Machine-learning estimates, not calculations

Q: What does surrogate HSE06 give for V$_\text{Ti}$–Ge$_\text{Sr}$ in tetragonal SrTiO$_3$?
A: The binding energy E$_b$ ((Ge$_\text{Sr}$–V$_\text{Ti}$)$^{••}$ formed from Ge$_\text{Sr}^{••}$ + V$_\text{Ti}^{×}$, positive if bound) is 0.44 eV.

Task: estimate the estimated HSE06 result for Co$_\text{i}$–Sn$_\text{Hf}$ in ferroelectric orthorhombic HfO$_2$.
Answer: binding energy E$_b$ ((Sn$_\text{Hf}$–Co$_\text{i}$)$^{×}$ formed from Sn$_\text{Hf}^{×}$ + Co$_\text{i}^{×}$, positive if bound) 0.33 eV